Surrogate-model predictions

α-Al2O3, Ga_Al-Li_Al complex by surrogate HSE06 (remark: shallow levels aren't counted) -> ε(0/-1) referenced to the valence band edge 1.19 eV
wurtzite BeO, 1NN complex of interstitial Cu with substitutional Zn on the Be site by surrogate HSE06 (remark: shallow levels aren't counted) -> transition level above valence band (-1/-3) 9.03 eV
wurtzite AlN [P63mc], Ag on the Al sublattice and one H atom in an interstitial position side by side by estimated HSE06 (remark: shallow levels aren't counted) -> +1/0 level, VBM-referenced 0.49 eV
ferroelectric orthorhombic HfO2, complex formed by Ni at an interstitial site and vanadium at an interstitial site by ML-predicted HSE (remark: shallow levels aren't counted) -> transition level ε(−3/−4) measured from the VBM 5.82 eV
diamond cubic Si, Pt on Si's site next to interstitial Fe by surrogate HSE06 (remark: shallow levels aren't counted) -> ε(0/-1) − E_V 0.93 eV
Hf0.5Zr0.5O2 in hafnia's polar orthorhombic form, with Hf and Zr in alternate (001) planes, complex of Cu at a Hf site and Y replacing a Zr atom by surrogate HSE06 (remark: shallow levels aren't counted) -> thermodynamic 0/-1 level above the valence band 0.93 eV
alpha-quartz SiO2 [P3221], S-on-O substitution and a single Si atom replacing O on neighbouring sites by ML-predicted HSE06 (remark: shallow levels aren't counted) -> thermodynamic +4/+3 level above the valence band 0.06 eV
SiGe, ordered as zinc blende (the real alloy is random), Ag on Ge's site next to Al on Si's site by surrogate HSE06 (remark: shallow levels aren't counted) -> -1/-2 ionization level above the VBM 0.81 eV
zinc-blende AlAs, complex of magnesium substituting for aluminum and strontium in place of one aluminum atom by ML-HSE06 (remark: shallow levels aren't counted) -> -1/-2 level, VBM-referenced 0.9 eV
bulk 2H-WSe2, complex of Cd in place of one W atom and Ti at a W site by surrogate HSE06 (remark: shallow levels aren't counted) -> transition level above valence band (0/-1) 0.21 eV
bixbyite In2O3, C on In's site next to Mo on In's site by ML-HSE06 (remark: shallow levels aren't counted) -> E(+3/+2) − E_VBM 2.09 eV
hexagonal La2O3, nearest-neighbor pair of a V_La vacancy and a C_O substitution by estimated HSE06 (remark: shallow levels aren't counted) -> -4/-5 thermodynamic level (from VBM) 4.34 eV